# Output of a DFT surrogate for materials that may not exist (not calculations)

a-Si0.75Ti0.2Sc0.05O1.59N0.26
functional: ML-r²SCAN
remark: a learned potential made the glass
energy of formation per atom: -2.7 eV per atom

amorphous Ge34Si15S51
functional: ML-r2SCAN+D3
remark: a learned potential made the glass
energy of formation per atom: -0.3 eV per atom